Estimates, from a fitted model

For each compound: ML-estimated energy gap [eV]; ML-estimated melting point [kelvins]; ML-estimated thermal conductivity [W m⁻¹ K⁻¹]; ML-estimated formation enthalpy [eV/atom]
GeHgPbSe4: 1.5 890 0.426 -0.36
Ba2I2S6.6O0.4 (Imma): 2.4 803 0.70 -1.04
Cs2Sn0.9Sm0.1Cl6: 4.5 824 0.70 -1.85
Sb0.6Zn0.4TeRh: 0.65 1376 4.10 -0.51
CuCa0.8Sr1.2RuO5: 0.77 1604 2.66 -2.09
SiSb0.7Ge0.3: 0.75 917 8.2 0.02
Ag2EuS4Sn: 1.9 1187 0.65 -0.89
P0.98Si0.02: 1.2 829 11.1 -0.03